ML-r2SCAN+rVV10 with HSE06 band edges predicts that BaAu2P4(011) covered by SiGe(110) has a valence-band offset (SiGe minus BaAu2P4) of 0.26 eV. ML-r2SCAN+rVV10 with HSE06 band edges gives LaScO3(001) covered by BaSnO3(110) a valence-band offset (BaSnO3 minus LaScO3) of -0.40 eV. ML-r2SCAN+rVV10 with HSE06 band edges predicts that Ba2CaWO6(001) covered by HgI2(001) has a valence-band offset (HgI2 minus Ba2CaWO6) of 0.73 eV. ML-r2SCAN+rVV10 with HSE06 band edges gives SrCN2(01-12) covered by AlAs(110) a valence-band offset (AlAs minus SrCN2) of 2.22 eV. ML-r2SCAN+rVV10 with HSE06 band edges predicts that PdSe(001) covered by PbCl2(001) has a valence-band offset (PbCl2 minus PdSe) of -1.95 eV. ML-r2SCAN+rVV10 with HSE06 band edges predicts that SrY2O4(001) covered by MgBr2(0001) has a valence-band offset (MgBr2 minus SrY2O4) of -1.74 eV. ML-r2SCAN+rVV10 with HSE06 band edges predicts that XeF3(11-1) covered by NaBr(100) has a valence-band offset (NaBr minus XeF3) of 1.96 eV. ML-r2SCAN+rVV10 with HSE06 band edges predicts that CaNb2O6(010) covered by KNbO3(010) has a valence-band offset (KNbO3 minus CaNb2O6) of 0.37 eV. ML-r2SCAN+rVV10 with HSE06 band edges gives Ia-3 Pr2O3(110) on I-4 BAsO4(100) (remark: 4f levels left out) a valence-band offset (Pr2O3 minus BAsO4) of 3.66 eV. ML-r2SCAN+rVV10 with HSE06 band edges predicts that AlInN2(110) [wurtzite (10-10)] covered by La2Pd2O5(100) has a valence-band offset (La2Pd2O5 minus AlInN2) of -0.47 eV. ML-r2SCAN+rVV10 with HSE06 band edges gives CuBS2(110) covered by Bi2Al4O9(010) a valence-band offset (Bi2Al4O9 minus CuBS2) of -1.41 eV. ML-r2SCAN+rVV10 with HSE06 band edges predicts that tetragonal GeO2(100) covered by Se(10-10) has a valence-band offset (Se minus GeO2) of 3.63 eV. ML-r2SCAN+rVV10 with HSE06 band edges gives Pnma TlAgTe(101) on P42/mnm SnO2(110) a valence-band offset (TlAgTe minus SnO2) of 3.03 eV. ML-r2SCAN+rVV10 with HSE06 band edges predicts that 4H SiC(11-20) covered by HfS2(0001) has a valence-band offset (HfS2 minus SiC) of -0.38 eV. ML-r2SCAN+rVV10 with HSE06 band edges predicts that Sb2Te3(0001) covered by LuVO4(100) has a valence-band offset (LuVO4 minus Sb2Te3) of -3.80 eV. ML-r2SCAN+rVV10 with HSE06 band edges predicts that CuGaO2(01-12) covered by AgScO2(01-12) has a valence-band offset (AgScO2 minus CuGaO2) of -0.95 eV. ML-r2SCAN+rVV10 with HSE06 band edges predicts that CaO(100) covered by Xe(111) has a valence-band offset (Xe minus CaO) of -3.17 eV. ML-r2SCAN+rVV10 with HSE06 band edges predicts that GeS(100) covered by LiO(10-12) has a valence-band offset (LiO minus GeS) of -1.44 eV. ML-r2SCAN+rVV10 with HSE06 band edges gives BaMg2Bi2(10-11) covered by P(010) a valence-band offset (P minus BaMg2Bi2) of -0.63 eV. ML-r2SCAN+rVV10 with HSE06 band edges gives DyCl3(001) covered by BaCu4S3(011) (remark: 4f levels left out) a valence-band offset (BaCu4S3 minus DyCl3) of 3.64 eV. ML-r2SCAN+rVV10 with HSE06 band edges predicts that hexagonal MoS2(0001) covered by Ba2ZnO3(001), coincidence cell 2 has a valence-band offset (Ba2ZnO3 minus MoS2) of -0.22 eV. ML-r2SCAN+rVV10 with HSE06 band edges gives Ba3As2O8(0001) covered by YF3(101) a valence-band offset (YF3 minus Ba3As2O8) of -4.09 eV. ML-r2SCAN+rVV10 with HSE06 band edges predicts that Li2ZrF6(10-10) covered by AgGaS2(101) has a valence-band offset (AgGaS2 minus Li2ZrF6) of 4.92 eV. ML-r2SCAN+rVV10 with HSE06 band edges predicts that P42/mnm GeO2(110) on P63/mmc K3Sb(0001) has a valence-band offset (GeO2 minus K3Sb) of -3.50 eV. ML-r2SCAN+rVV10 with HSE06 band edges predicts that BiFeO3(11-20) covered by LaN(100) has a valence-band offset (LaN minus BiFeO3) of 1.70 eV. ML-r2SCAN+rVV10 with HSE06 band edges predicts that Fm-3m Xe(111) on P-3m1 MgCl2(0001) has a valence-band offset (Xe minus MgCl2) of 1.04 eV. ML-r2SCAN+rVV10 with HSE06 band edges predicts that B6P(10-11) covered by SnO(001) has a valence-band offset (SnO minus B6P) of 1.53 eV. ML-r2SCAN+rVV10 with HSE06 band edges predicts that AlP(100) covered by CaWO4(001) has a valence-band offset (CaWO4 minus AlP) of -3.83 eV. ML-r2SCAN+rVV10 with HSE06 band edges predicts that ZrMo2O8(20-1) covered by hexagonal CdS(10-10) has a valence-band offset (CdS minus ZrMo2O8) of 2.38 eV. ML-r2SCAN+rVV10 with HSE06 band edges predicts that I4/m Ga2Te5(101) on P21/m V2O5(001) has a valence-band offset (Ga2Te5 minus V2O5) of 2.37 eV. ML-r2SCAN+rVV10 with HSE06 band edges predicts that BaAl2O4(0001) covered by GaP(110) has a valence-band offset (GaP minus BaAl2O4) of 2.84 eV. ML-r2SCAN+rVV10 with HSE06 band edges gives HfO2(010) [Pbca] covered by GeAsSe(001) a valence-band offset (GeAsSe minus HfO2) of 1.65 eV.